Estimates, from a fitted model

For each compound: ML-estimated transverse sound velocity [km·s⁻¹]; ML-estimated heat of formation [eV/atom]; ML-estimated bulk modulus [GPa]
MnNi0.66Ag1.34Sb = 1.57 -0.11 82
W3DyCl21 = 1.43 -1.2 12.2
Sn2Be2As3P = 2.99 -0.21 71